# Predictions of a model fitted to DFT for materials that may not exist

ML-r2SCAN+U+rVV10 predicts that In$_4$Ti$_3$Br$_{12}$ (Pnma, No. 62) has a m$_h$* of 7.6 m0.

ML-r2SCAN+rVV10 gives KYMnS$_3$ (P2$_1$/m, No. 11) a compression modulus of 35.8 GPa.

ML-r2SCAN gives magnesium indium oxide (MgIn$_2$O$_4$) (P4$_2$/mmc, No. 131) (temperature: 300) an average lattice thermal conductivity κ$_L$ at 300 K without isotope scattering (Boltzmann transport equation, r2SCAN) of 21.8 W/(m K).

ML-r2SCAN gives PtGaSn$_4$ (Pmm2, No. 25) a predicted band gap E$_g$ of 0.00 eV.

ML-r2SCAN+rVV10 with HSE06 band edges gives Cu (111) in contact with Sr-terminated SrZrO$_3$ (010) an electron barrier height of 2.11 eV.

ML-r2SCAN+rVV10 predicts that tetragonal Ga$_2$AsP (100) [zincblende (110)] on top of orthorhombic HfGeTe$_4$ (010) (remark: this method failed a lab check) has an ideal work of separation of 0.30 J m-2.

ML-HSE06+SOC predicts that a Zn$_{0.6875}$Cd$_{0.3125}$S$_{0.125}$Se$_{0.875}$/AlGaP (Al content 12.5%) heterostructure on a (001) AlP substrate (remark: this method failed a lab check) has a band offset VBM(Zn$_{0.6875}$Cd$_{0.3125}$S$_{0.125}$Se$_{0.875}$) − VBM(Al$_{0.125}$Ga$_{0.875}$P) of -0.17 eV.

ML-r2SCAN+rVV10 with HSE06 band edges gives monolayer GaSe on Ru(10-10) (remark: this method failed a lab check) an electron barrier height of 0.97 eV.

ML-HSE06 with spin-orbit coupling where it matters, averaged at 300 K, over all directions predicts that BaP$_6$Pb$_7$Se$_{20}$ (P1, No. 1) has a direction-averaged hole mass from HSE06 of 1.71 m0.

ML-r2SCAN predicts that the Gd_Ta + Ta_Gd antisite pair in gadolinium tantalate (GdTaO$_4$) (Pnna, No. 52) (charge: 0) has an E$_f$ (close antisite pair) of 2.78 eV.

ML-HSE06+SOC gives a ZnSe/AlGaAs (Al content 50%) heterostructure on a (110) ZnSe substrate (remark: this method failed a lab check) a band offset VBM(ZnSe) − VBM(Al$_{0.5}$Ga$_{0.5}$As) of -0.75 eV.

ML-r2SCAN gives SrMg$_2$In$_3$(10$\bar{1}$1) (P6$_3$/mmc, No. 194) a surface energy per unit area of 0.60 J m-2.

ML-r2SCAN+U predicts that Ba$_4$MnMoO$_8$ (C2/m, No. 12) (remark: without LO-TO splitting) has a highest-frequency Γ mode without LO–TO splitting of 735 cm^-1.

ML-r2SCAN+rVV10 gives single-layer GaSe on a VTe$_2$ electrode an unrelaxed work of separation W$_{sep}$ of 0.25 J m-2.

ML-r2SCAN predicts that TaW3B4 (Pm) has a free-carrier plasma frequency of 5.57 eV.

ML-r2SCAN gives CaFeAsH(111) (P4/nmm, No. 129) a surface energy per unit area of 0.84 J m-2.

ML-r2SCAN gives VZnB$_3$ (Pmma, No. 51) a predicted band gap E$_g$ of 0.00 eV.

an ML model of a dielectric-dependent hybrid+SOC predicts that KNbO3/KTa0.75Nb0.25O3 on SrTiO3(001) (remark: this method failed a lab check) has a band offset CBM(KTa$_{0.75}$Nb$_{0.25}$O$_3$) − CBM(KNbO$_3$) of 0.44 eV.

ML-HSE06 predicts that trigonal CeHgO<sub>8</sub>Tc<sub>2</sub> (P-3m1) has a predicted band gap E$_g$ of 0.05 eV.

ML-r2SCANh gives Zr$_2$PdPtSn$_2$ (P$\bar{4}$m2, No. 115) a static dielectric constant of 20.8.

ML-r2SCAN gives a TaB/InGaAs$_2$ (001) Schottky contact a specific interface energy γ$_i$ of 1.89 J m-2.

ML-r2SCAN predicts that the NbTi/a-HfO$_2$ interface (remark: a learned potential made the glass) has an unrelaxed work of separation of 3.72 J m-2.

ML-r2SCAN+rVV10 with HSE06 band edges predicts that TiSi$_2$ (001) [Cmcm]/tetragonal SrCu$_2$O$_2$ (100) (remark: this method failed a lab check) has an electron barrier height of 1.50 eV.

ML-r2SCAN+U gives Ca6InO8 (Fm-3m) a compression modulus of 103 GPa.